Estimates, from a fitted model

yeah YbMn3O12 has an ML-estimated coefficient of linear thermal expansion of 11 ppm/°C